Estimates, from a fitted model

For each compound: ML-estimated Debye temperature Θ_D [K]; ML-estimated linear thermal expansion coefficient [10⁻⁶/K]; ML-estimated thermal conductivity κ [W/(m K)]; ML-estimated formation energy [eV/atom]; ML-estimated bulk modulus [GPa]
Yb0.19Ca0.81Pd2Al3 380 13.0 28.7 -0.77 110
BFe6Si2 520 11.6 12.7 -0.29 190
F9W5 240 12.8 4.15 -1.81 75
CuRh2Se2.7Te1.3 190 10.1 3.10 -0.42 80
Ti2Co0.25Ir3.75B3 400 7.7 8.8 -0.74 290
Os2P 360 7.1 17.1 -0.16 320
Li2.7Cu0.3Zn2SbO6 510 15.2 2.69 -1.92 110
CuMn2O2Sb2Sr2 240 16.5 1.98 -1.42 58
hexagonal AlBiSr [P6/mmm] 210 16.6 2.15 -0.56 39
Dy4SrHg 160 14.5 5.5 -0.22 36
tetragonal In0.8Hg0.2 [I4/mmm] 100 30.2 45.1 -0.05 40
Ag9Ce7Sn9 220 16.3 1.34 -0.56 70
LuPt 210 13.0 40.4 -1.18 130
Cu3Pd2 310 14.0 179 -0.13 160
In0.8004Ga0.0696Ag0.046Pd1.084 240 15.8 30.0 -0.58 120
HoOs2 270 7.5 10.5 -0.31 220
Re3Ge6.41Ga0.59 420 10.1 10.1 -0.06 170
Na0.39La0.61Cu3Ru4O12 500 8.6 5.7 -1.29 230
Li6Sn6Y 270 22.8 15.8 -0.44 41
N6O 200 31.9 2.32 0.54 8
C2SiZr3 600 7.8 27.8 -1.01 170
Al3GaSe7 250 10.6 1.28 -0.99 39
CoHoIn 260 12.9 7.2 -0.40 80
AlCePt3 230 11.0 13.6 -1.09 140